Values estimated by a neural network for real and hypothetical materials (not calculations):

When orthorhombic Cu2 Sr1 Te2 [Pnma] (for T = 300 K) is calculated with ML-r2SCAN, the phonon thermal conductivity of the isotopically pure crystal is 0.66 W/(m·K).
We ran ML-r2SCAN on orthorhombic Ge5 O16 Zr3 [Cmmm] (temperature: 300) and found that its direction-averaged phonon thermal conductivity of the isotopically pure crystal at 300 K from the Boltzmann transport equation with r2SCAN is 13.9 W/(m·K).
We ran ML-r2SCAN on tetragonal Hg1 Se4 Tl2 [I4̄] and found that its direction-averaged phonon thermal conductivity of the isotopically pure crystal at 300 K from the Boltzmann transport equation with r2SCAN is 1.08 W/(m·K).
We ran ML-r2SCAN on orthorhombic Fe4 O12 Si3 [Pmma] and found that its direction-averaged phonon thermal conductivity of the isotopically pure crystal at 300 K from the Boltzmann transport equation with r2SCAN is 7.7 W/(m·K).
When trigonal Al1 F6 Na1 Pd1 [P3̄1c] (for T = 300 K) is calculated with ML-r2SCAN, the phonon thermal conductivity of the isotopically pure crystal is 3.7 W/(m·K).
We ran ML-r2SCAN on orthorhombic Ag2 Ra1 S4 Si1 [I222] and found that its direction-averaged phonon thermal conductivity of the isotopically pure crystal at 300 K from the Boltzmann transport equation with r2SCAN is 0.94 W/(m·K).
We ran ML-r2SCAN on rhombohedral Nb2 O24 P6 Si1 Sn1 [R3] (for T = 300 K) and found that its phonon thermal conductivity of the isotopically pure crystal is 1.46 W/(m·K).
We ran ML-r2SCAN on tetragonal Cl1 Mg3 O24 P6 Sn4 Tb1 [I4̄m2] (for T = 300 K) and found that its phonon thermal conductivity of the isotopically pure crystal is 1.22 W/(m·K).
When Y9Ga5S21 [Amm2] (at 300 K) is calculated with ML-r2SCAN, the phonon thermal conductivity of the isotopically pure crystal is 1.20 W/(m·K).
When rhombohedral Gd2 In1 Re3 S12 W3 [R3] is calculated with ML-r2SCAN, the direction-averaged phonon thermal conductivity of the isotopically pure crystal at 300 K from the Boltzmann transport equation with r2SCAN is 1.42 W/(m·K).
When orthorhombic Fe1 Ga1 Mg1 O4 [Imma] (for T = 300 K) is calculated with ML-r2SCAN+U, the phonon thermal conductivity of the isotopically pure crystal is 24.3 W/(m·K).
When orthorhombic ordered Zr₀.₇₅Ti₀.₂₅O₂ [Fmm2] is calculated with ML-r2SCAN, the direction-averaged phonon thermal conductivity of the isotopically pure crystal at 300 K from the Boltzmann transport equation with r2SCAN is 3.5 W/(m·K).